ML-r²SCAN gives Ni8Ta (No. 139) a size of the spin polarisation at Fermi level of 62.5 %.
ML-r²SCAN predicts that Sc2CoRh (P4/mmm) has an elastic constant (C13) of 73 GPa.
ML-r2SCAN+rVV10 and HSE06 gives Br2H10MnN4O2Se8 (No. 15) an electronic polarisability of 47.7 Å³ per formula unit.
ML-r²SCAN gives CuGaLa3 (No. 12) a states at Fermi level of 0.83 per eV per atom.
ML-r²SCAN predicts that YCdCuZn (R3m) has an elastic constant (C44) of 29.8 GPa.
ML-r²SCAN predicts that Ga4La3Zn4 (No. 71) has a reflectance (650 nm) of 51.9 %.
ML-r2SCAN+rVV10 predicts that D8m W5Si3(100) on hexagonal PtSb(10-10) has a contact potential of -0.25 eV.
ML-r2SCAN+rVV10 gives the (01-18) surface of S2V (No. 166) a tensile surface stress averaged over directions of 0.35 N/m.
ML-r2SCAN+rVV10 gives KO2Th2 (No. 139) a width of hyperbolic range of 0.214 eV.
ML-r²SCAN predicts that the (10-14) surface of La6O12W (No. 148) has a predicted gap at face of 3.08 eV.
ML-r2SCAN+rVV10 predicts that Ra4SnTe5 (No. 166) (absolute temperature 300 K) has a lattice thermal conductivity of 0.99 W/(m K).
ML-r²SCAN gives FScV (No. 129) a volume of 14.4 Å³/atom.
ML-r2SCAN+U predicts that Li8Mn3Ge4Te15 (P21) has a magnetisation of 0.008 T.
ML-r²SCAN gives HfLa2N2S2 (No. 139) a Young's modulus of 181 GPa.
ML-r²SCAN predicts that the (21-30) surface of LiBO2 (P63/mmc) (from the bulk band edges) has an electron affinity of 0.08 eV.
ML-HSE gives AlMg4SbSe4 (No. 4) a predicted least direct gap of 2.69 eV.
ML-HSE predicts that Ga5O12Sc3 (No. 2) has a predicted band gap with spin-orbit coupling of 5.29 eV.
ML-r2SCAN+U shifted to the HSE06 gap gives Cr2O29SnSr3Ti3V7 (No. 9) an efficiency of an ideal solar cell 0.5 μm thick by direct absorption of 18.6 %.
ML-r²SCAN gives Ca5Ga4 (No. 12) a Poisson ratio of 0.258.
ML-r2SCAN with HSE06 band edges gives interstitial hydrogen in BeS (No. 216) (under the most favorable growth conditions for the defect) (remark: further charges may be stable) a formation energy with Fermi level at valence band top (charge +1) of 0.64 eV.
ML-r²SCAN predicts that La5Sb2Te (No. 123) has a volume of 32.9 Å³/atom.
ML-r2SCAN+rVV10 with HSE06 band edges gives the hexagonal MoTe2(0001)/rhombohedral Bi2Te3(0001) interface a conduction offset (film less substrate) of 1.15 eV.
ML-r2SCAN shifted to the HSE06 gap predicts that CsNi2Se3 (R-3m) has an efficiency of an ideal solar cell 0.5 μm thick by direct absorption of 30.1 %.
ML-r²SCAN predicts that RhPdSn6 (C2/m) has a resistivity times mean free path along worst axis of 24.2 ×10⁻¹⁶ Ω m².